# Surrogate-model predictions for possibly hypothetical materials (not simulated directly)

When cubic Cu3LaO12U4 in Im-3 is calculated with ML-DFT-r2SCAN, the vibrational Helmholtz free energy at 1000 K is -294 meV atom⁻¹.